Approximate values: calculated results with some random noise added.

The predicted binding energy E_b (neutral defects, energy released on pairing) for the vacancy complexed with substitutional magnesium in cubic diamond (C), using approximate hybrid DFT (HSE06), is about 9.6 eV.
Method: approximate hybrid DFT (HSE06); property: binding energy E_b (neutral defects, energy released on pairing); structure: Hf on Al's site next to a vacancy of N in wurtzite AlN (P63mc); value: about 2.73 eV.
Approximate hybrid DFT (HSE06) binding energy E_b (neutral defects, energy released on pairing) for substitutional sulfur on the nitrogen site complexed with substitutional magnesium on the boron site in c-BN: 5.21 eV.
For the binding energy E_b (neutral defects, energy released on pairing) of Cl on O's site next to a vacancy of Zn in wurtzite ZnO (P63mc), approximate hybrid DFT (HSE06) yields 4.01 eV.
We report the approximate hybrid DFT (HSE06) binding energy E_b (neutral defects, energy released on pairing) for substitutional indium on the gallium site complexed with substitutional aluminum on the gallium site in wurtzite GaN (P6_3mc) as 0.23 eV.
What does approximate hybrid DFT (HSE06) give for the binding energy E_b (neutral defects, energy released on pairing) of Zr on Hf's site next to a vacancy of O in monoclinic HfO2 (P21/c)? 0.09 eV.
The approximate hybrid DFT (HSE06) result for the binding energy E_b (neutral defects, energy released on pairing) of substitutional lutetium on the hafnium site complexed with substitutional calcium on the hafnium site in m-HfO2 (remark: the host may rearrange around Ca_Hf–Lu_Hf(0); the host may rearrange around Ca_Hf(0)) is 0.61 eV.
For reference, the approximate hybrid DFT (HSE06) binding energy E_b (neutral defects, energy released on pairing) for substitutional zirconium on the indium site complexed with substitutional aluminum on the indium site in bixbyite In2O3 is 0.1 eV.
Using approximate hybrid DFT (HSE06), we find that the binding energy E_b (neutral defects, energy released on pairing) for substitutional carbon on the nitrogen site complexed with substitutional boron on the aluminum site in wurtzite AlN is about 1.18 eV.
Property: binding energy E_b (neutral defects, energy released on pairing); system: substitutional zinc on the tin site complexed with substitutional gallium on the tin site in rutile O2Sn (remark: the host may rearrange around Ga_Sn–Zn_Sn(0)); approximate hybrid DFT (HSE06) value: about 1.61 eV.
Checked the approximate hybrid DFT (HSE06) binding energy E_b (neutral defects, energy released on pairing) for S on As's site next to a vacancy of As in CuAu-I ordered InGaAs2 (P-4m2, an ordered alloy) and got 0.22 eV.
For the binding energy E_b (neutral defects, energy released on pairing) of Si on C's site next to interstitial C in C (Fd-3m), approximate hybrid DFT (HSE06) yields about 1.33 eV.
